Output of a DFT surrogate for real and hypothetical materials (not calculations).

We ran ML-r2SCAN with HSE06 band edges on Si (001) with a ZrCu$_{5}$ overlayer (remark: this method failed a lab check) and found that its electron barrier is 0.25 eV. We ran ML-r2SCAN with HSE06 band edges on GaN (10$\bar{1}$0) with a TiN overlayer (remark: this method failed a lab check) and found that its electron barrier is 0.68 eV. We ran ML-r2SCAN with HSE06 band edges on N-terminated diamond (111) with a BaSi$_{6}$ overlayer (remark: this method failed a lab check) and found that its electron barrier is 0.84 eV. When Si (001) with a GdB$_{6}$ overlayer is calculated with ML-r2SCAN with HSE06 band edges (remark: this method failed a lab check; 4f levels left out), the electron barrier is 0.35 eV. When V2AlC on β-Ga2O3(-201) is calculated with ML-r2SCAN with HSE06 band edges (remark: this method failed a lab check), the electron barrier is -0.27 eV. When Nb3Rh on AlN(000-1) is calculated with ML-r2SCAN with HSE06 band edges (remark: this method failed a lab check), the electron barrier is 2.12 eV. When AlGaN$_{2}$ (0001) with a Ti$_{3}$SiC$_{2}$ overlayer is calculated with ML-r2SCAN with HSE06 band edges (remark: this method failed a lab check), the electron barrier is 2.16 eV. We ran ML-r2SCAN with HSE06 band edges on HfZn2 on N-terminated diamond(001) (remark: this method failed a lab check) and found that its electron barrier is 3.41 eV. When Ni3B on N-terminated diamond(111) is calculated with ML-r2SCAN with HSE06 band edges (remark: this method failed a lab check), the electron barrier is 0.97 eV. We ran ML-r2SCAN with HSE06 band edges on TiAl2 on AlGaN2(0001) (remark: this method failed a lab check) and found that its electron barrier is 1.24 eV. We ran ML-r2SCAN with HSE06 band edges on Ta5As4 on CdZnTe2(001) (remark: this method failed a lab check) and found that its electron barrier is 0.76 eV. We ran ML-r2SCAN with HSE06 band edges on GaN (10$\bar{1}$0) with a RuO$_{2}$ overlayer (remark: this method failed a lab check) and found that its electron barrier is 1.52 eV. When BeTe (001) with a Nb$_{3}$Sn overlayer is calculated with ML-r2SCAN with HSE06 band edges (remark: this method failed a lab check), the electron barrier is 1.91 eV. We ran ML-r2SCAN with HSE06 band edges on c-BN (110) with a Ni$_{5}$Ga$_{3}$ overlayer (remark: this method failed a lab check) and found that its electron barrier is 2.82 eV. We ran ML-r2SCAN with HSE06 band edges on HfC on Si(111) (remark: this method failed a lab check) and found that its electron barrier is 0.35 eV. We ran ML-r2SCAN with HSE06 band edges on AlGaAs$_{2}$ (110) with a Sc$_{3}$In overlayer (remark: this method failed a lab check) and found that its electron barrier is 0.62 eV.